Output of a DFT surrogate (not first-principles results):

ML-r2SCAN with HSE06 band edges run on film of ScGe on Ge(100) (remark: this method failed a lab check) finished: Schottky barrier to the conduction band = 0.43 eV
ML-r2SCAN with HSE06 band edges run on film of GdSi on Ge(111) (remark: this method failed a lab check; 4f levels left out) finished: Schottky barrier to the conduction band = 0.43 eV
ML-r2SCAN with HSE06 band edges run on film of TaB on AlN(0001) (remark: this method failed a lab check) finished: Schottky barrier to the conduction band = 2.75 eV
ML-r2SCAN with HSE06 band edges run on Hf4CuSi4 on c-BN(110) (remark: this method failed a lab check) finished: Schottky barrier to the conduction band = 3.05 eV